Machine-learning estimates for possibly hypothetical materials (not first-principles results).

## a-SiO2/a-HfO2 (Ga oxide layer, 3.6×10¹⁴ cations cm⁻²)
ML-r²SCAN results
remark: a learned potential made the glass; this method failed a lab check; the HfO2 is largely crystalline
threshold-voltage change (ΔV_TH): 0.13 V

## a-SiO2/(Ac,Pm)O_x/a-HfO2 (Ac:Pm = 75:25 in the interlayer)
ML-r²SCAN results
remark: a learned potential made the glass; this method failed a lab check; the HfO2 is largely crystalline
threshold-voltage change (ΔV_TH): -0.59 V

## amorphous SiO2/HfO2 with a mixed-oxide dipole layer (50% Al, 50% Li, 3.6×10¹⁴ cations/cm²)
ML-r²SCAN results
remark: a learned potential made the glass; this method failed a lab check; the HfO2 is largely crystalline
threshold-voltage change (ΔV_TH): -0.51 V

## amorphous SiO2/HfO2 with an oxide layer of Y
ML-r²SCAN results
remark: a learned potential made the glass; this method failed a lab check; the HfO2 is largely crystalline
threshold-voltage change (ΔV_TH): -0.39 V

## a-SiO2/(In,Al)O_x/a-HfO2 (In:Al = 75:25 in the interlayer)
ML-r²SCAN results
remark: a learned potential made the glass; this method failed a lab check; the HfO2 is largely crystalline
threshold-voltage change (ΔV_TH): -0.10 V

## amorphous SiO2/HfO2 with an oxide layer of 50% Ba and 50% Yb
ML-r²SCAN results
remark: a learned potential made the glass; this method failed a lab check; the HfO2 is largely crystalline
threshold-voltage change (ΔV_TH): -0.92 V

## a-SiO2/(La,Ca)O_x/a-HfO2 (La:Ca = 50:50 in the interlayer)
ML-r²SCAN results
remark: a learned potential made the glass; this method failed a lab check; the HfO2 is largely crystalline
threshold-voltage change (ΔV_TH): -0.80 V

## a-SiO2/(Al,Lu)O_x/a-HfO2 (Al:Lu = 75:25 in the interlayer)
ML-r²SCAN results
remark: a learned potential made the glass; this method failed a lab check; the HfO2 is largely crystalline
threshold-voltage change (ΔV_TH): 0.03 V

## amorphous SiO2/HfO2 with a mixed-oxide dipole layer (50% Tc, 50% La, 10.9×10¹⁴ cations/cm²)
ML-r²SCAN results
remark: a learned potential made the glass; this method failed a lab check; the HfO2 is largely crystalline
threshold-voltage change (ΔV_TH): -0.45 V

## a-SiO2/(W,Sc)O_x/a-HfO2 (W:Sc = 75:25 in the interlayer)
ML-r²SCAN results
remark: a learned potential made the glass; this method failed a lab check; the HfO2 is largely crystalline
threshold-voltage change (ΔV_TH): -0.16 V

## amorphous SiO2/HfO2 with an oxide layer of 50% Gd and 50% Li
ML-r²SCAN results
remark: a learned potential made the glass; this method failed a lab check; the HfO2 is largely crystalline
threshold-voltage change (ΔV_TH): -0.70 V

## a-SiO2/(Bi,Ca)O_x/a-HfO2 (Bi:Ca = 50:50 in the interlayer)
ML-r²SCAN results
remark: a learned potential made the glass; this method failed a lab check; the HfO2 is largely crystalline
threshold-voltage change (ΔV_TH): -0.88 V

## a-SiO2/(Ge,V)O_x/a-HfO2 (Ge:V = 75:25 in the interlayer)
ML-r²SCAN results
remark: a learned potential made the glass; this method failed a lab check; the HfO2 is largely crystalline
threshold-voltage change (ΔV_TH): -0.13 V

## amorphous SiO2/HfO2 with an oxide layer of 75% Ti and 25% Pb
ML-r²SCAN results
remark: a learned potential made the glass; this method failed a lab check; the HfO2 is largely crystalline
threshold-voltage change (ΔV_TH): -0.30 V

## amorphous SiO2/HfO2 with an oxide layer of 75% Tb and 25% Ga
ML-r²SCAN results
remark: a learned potential made the glass; this method failed a lab check; the HfO2 is largely crystalline
threshold-voltage change (ΔV_TH): -0.32 V

## a-SiO2/(Be,Nb)O_x/a-HfO2 (Be:Nb = 50:50 in the interlayer)
ML-r²SCAN results
remark: a learned potential made the glass; this method failed a lab check; the HfO2 is largely crystalline
threshold-voltage change (ΔV_TH): -0.03 V